Rough figures, taken from calculations and perturbed at random

compound	space group	case	theory	result
InGaZnO4	P2/m	W occupying one In site adjacent to N substituting for O, an ordered alloy	approximate HSE06	position of the +2/+1 level above the VBM 2.45 eV
wurtzite AlN	P63mc	C_N-Ga_Al pair	approximate HSE06	ε(+1/0) referenced to the valence band edge 0.58 eV